Estimated by a model fitted to DFT

| Crystal | Method | Remark | Result |
|---|---|---|---|
| P42/mnm IrO2(100) on R-3m TlBiTe2(0001) | ML-r²SCAN+rVV10 | this method failed a lab check: work of separation | interface separation energy 1.17 J/m² |
| P6_3/mmc PtSb(10-10)/P6_3/mmc Zr(0001) interface | ML-r²SCAN+rVV10 | - | interface separation energy 3.18 J/m² |
| I4/mmm Mn2Au(001)/Fm-3m ZrC(100) interface | ML-r²SCAN+rVV10 | - | interface separation energy 3.56 J/m² |
| P4_2/nmc HfO2(001)/P6_3mc AlN(10-10) interface | ML-r²SCAN+rVV10 | - | interface separation energy 2.32 J/m² |
| I4_1/amd Sn(100)/Pm-3m Ti3AlC(110) interface | ML-r²SCAN+rVV10 | - | interface separation energy 3.33 J/m² |
| R-3m B13C2(0001)/Pm-3m ZrRh3(111) interface | ML-r²SCAN+rVV10 | - | interface separation energy 5.57 J/m² |
| P4/mmm CoPt(100) on Pnma GdAlO3(001) | ML-r²SCAN+rVV10 | this method failed a lab check: work of separation | interface separation energy 2.22 J/m² |
| Ga(010) on YF3(111) (β-YF3 structure) | ML-r²SCAN+rVV10 | this method failed a lab check: a work of adhesion's change between two substrates | work of interfacial separation per unit area 0.44 J/m² |
| P-3m1 SnSe2(0001) on P-1 HfZrO4(101) [baddeleyite (-101)] | ML-r²SCAN+rVV10 | - | interface separation energy 0.44 J/m² |
| P6/mmm NdGa2(10-11)/R3m MoS2(0001) interface | ML-r²SCAN+rVV10 | this method failed a lab check: work of separation | interface separation energy 0.81 J/m² |
| Fm-3m YSb(100) on I4/mmm MoSi2(001) | ML-r²SCAN+rVV10 | - | interface separation energy 1.61 J/m² |
| I4/mmm HfH2(101) on Pmmn Cu3Ge(100) | ML-r²SCAN+rVV10 | - | interface separation energy 2.21 J/m² |
| Im-3m Cr(100)/R-3m B6P(10-11) interface | ML-r²SCAN+rVV10 | this method failed a lab check: work of separation | interface separation energy 4.07 J/m² |
| Al(111) on ZrO2(210) (polar orthorhombic hafnia structure) | ML-r²SCAN+rVV10 | this method failed a lab check: a work of adhesion's change between two substrates | work of interfacial separation per unit area 1.29 J/m² |
| Pm-3m SrTiO3(110)/R-3m Bi2Te3(0001) interface | ML-r²SCAN+rVV10 | - | interface separation energy 0.28 J/m² |
| Pnma Ni2Ge(100)/R-3m NaYS2(0001) interface | ML-r²SCAN+rVV10 | this method failed a lab check: work of separation | interface separation energy 0.99 J/m² |
| Pm-3n Mo3Ge(100)/I-43d Sc4C3(100) interface | ML-r²SCAN+rVV10 | this method failed a lab check: work of separation | interface separation energy 3.74 J/m² |
| Im-3m Na(100)/P4/mbm Mo3B2(201) interface | ML-r²SCAN+rVV10 | - | interface separation energy 1.41 J/m² |
| Pm-3n Mo3Ge(100)/Fd-3m Ge(111) interface | ML-r²SCAN+rVV10 | this method failed a lab check: work of separation | interface separation energy 3.1 J/m² |
| R-3c Al2O3(11-23)/Fm-3m RbI(100) interface | ML-r²SCAN+rVV10 | - | interface separation energy 0.74 J/m² |
| I4/mcm Ta2Si(211)/Fm-3m ZrN(100) interface | ML-r²SCAN+rVV10 | - | interface separation energy 2.51 J/m² |
| Cmcm ScGe(111)/Cmce P(010) interface | ML-r²SCAN+rVV10 | this method failed a lab check: work of separation | interface separation energy 0.93 J/m² |
| P-6m2 TaN(10-11) on I41/amd LuPO4(110) | ML-r²SCAN+rVV10 | this method failed a lab check: work of separation | interface separation energy 1.6 J/m² |
| I4/mcm Hf2Ge(211)/P2_12_12_1 GeF2(011) interface | ML-r²SCAN+rVV10 | this method failed a lab check: work of separation | interface separation energy 1.83 J/m² |
| Pnma IrGe(001)/P6/mmm ThNi2(10-10) interface | ML-r²SCAN+rVV10 | - | interface separation energy 3.54 J/m² |
| I4/mmm In(101) on Im-3m K(110) | ML-r²SCAN+rVV10 | - | interface separation energy 0.77 J/m² |
| I4/mcm W2B(211) on Pm-3m BaZrO3(110) | ML-r²SCAN+rVV10 | this method failed a lab check: work of separation | interface separation energy 1.94 J/m² |
| P3_112 V6C5(0001)/P4_12_12 SiO2(101) interface | ML-r²SCAN+rVV10 | this method failed a lab check: work of separation | interface separation energy 2.89 J/m² |
| P4/mmm FePt(001)/P6_3/mcm Ti5Si3(10-10) interface | ML-r²SCAN+rVV10 | - | interface separation energy 4.72 J/m² |
| Ccce AuSn4(010)/P6/mmm ZrB2(10-11) interface | ML-r²SCAN+rVV10 | - | interface separation energy 1.86 J/m² |
| Fm-3m Cu(110)/P4/nmm PbBrF(001) interface | ML-r²SCAN+rVV10 | this method failed a lab check: work of separation | interface separation energy 0.5 J/m² |
| Pnnm FeAs2(010) on P-3m1 MgO2H2(0001) | ML-r²SCAN+rVV10 | - | interface separation energy 0.29 J/m² |